These notes report only estimates from a machine-learned model of what the named methods would give, not calculations or measurements. Some random noise has been added.

The short answer is that the estimated HSE06 association energy (energy released on pairing) for neutral defects for interstitial Ru next to interstitial Zn in diamond-cubic Ge (Fd-3m) is 1.4 eV.
The estimated r2SCAN+rVV10 number for the work of adhesion (energy per area to part the interface into relaxed surfaces, leaving the impurity where the energy is lower) of the Li(110)-on-AlN(11-20) interface carrying 5.6 atoms of F per square nanometre (remark: this method failed its lab check) is 2.1 J m⁻².
Q: What is the estimated HSE06 sequential binding energy (energy with which the preformed neutral cluster holds one further neutral interstitial) for a complex of one vacancy and three Zn on adjoining lattice sites in diamond-cubic Ge after capturing the N interstitial? A: 3.94 eV.
Estimated r2SCAN | the NiAl(110)-on-ε-TaN-type TaN(11-20) interface carrying Al at a coverage of 0.17 ML (remark: not checked against measurements) | relaxed work of adhesion | about 0.86 J m⁻²
In estimated HSE06, the E_b for neutral pair from neutral constituents (positive means attraction) associated with Br on Si's site next to interstitial F in zinc-blende SiGe (F-43m, an ordered alloy) is 2.1 eV.
Next is a layer of Ru(0001) on a substrate of LiTaO$_{3}$(10-10) with B at 11.4 atoms per nm² sandwiched between them (remark: this method failed a lab check: a work of adhesion's change between two substrates), where estimated r2SCAN+rVV10 puts the relaxed work of separation at 1.96 J m⁻².
With the estimated r2SCAN functional, the segregation energy (energy change on moving the dopant from inside the semiconductor to its most stable interface site) for S substituting for Si where GdSi meets Si(110) (remark: an idealized interface) works out to -4.3 eV.
At the estimated HSE06 level, the association energy for neutral defects (energy cost of separating the pair) for an O monovacancy paired with Ru incorporated on the Ge sublattice in quartz-type GeO2 is about 2.7 eV.
Evaluating the total binding energy (fully separated minus clustered, neutral charge states throughout) for the C2Bi2V complex in diamond-cubic Ge with estimated HSE06 gives about 3.53 eV.
Result for the N2Ge2V complex in diamond cubic Si (Fd-3m), estimated HSE06 level, full dissociation energy (cost of separating the cluster into a vacancy and individual dopants, all neutral): 5.9 eV.
Next is Ga-site Mg complexed with the Au interstitial in cubic GaAs, where estimated HSE06 puts the pairing energy (energy cost of separating the pair) for neutral defects at about 1.2 eV.
What does estimated r2SCAN give for the film-substrate work of separation (including relaxation, with the impurity remaining on the surface where it is more stable) of W$_{2}$B(101) covered first with a sheet density of 5.9e14 S atoms per cm² and then with Sb(0001) (remark: not checked against measurements)? 0.1 J m⁻².
The estimated r2SCAN data give the separation energy per unit area (after relaxation, impurity kept on the side that minimizes the energy) for the AgMg(110)/ZnTiO$_{3}$(0001) stack with F at 6.8 atoms per nm² between the layers (remark: not checked against measurements) as 1.19 J m⁻².
Entry for P on O's site next to Pd on Ga's site in β-Ga2O3 (C2/m): estimated HSE06 complex binding energy for neutral defects (> 0 is attractive) = -0.15 eV.
We report the estimated HSE06 Eb (neutral pair from neutral constituents, positive = bound) for a vacancy of Hf next to Si on Zr's site in HfZrO4 (Pc, an ordered alloy) as 0.23 eV.
The binding energy of the complex (neutral defects, positive if bound) obtained with estimated HSE06 for the Cl–Mg complex (Cl_O–Mg_Ga) in beta-Ga₂O₃ (C2/m) is 4.2 eV.
Property: Eb for neutral pair from neutral constituents (positive means attraction); system: interstitial Cu next to interstitial F in cubic BAs (F-43m); estimated HSE06 value: about 1.5 eV.
[estimated HSE06] The pairing energy for neutral pair from neutral constituents (energy cost of separating the pair) for the Cd_Si–Zr_i pair in zinc-blende GeSi (ordered arrangement of the alloy atoms) is 2.2 eV.
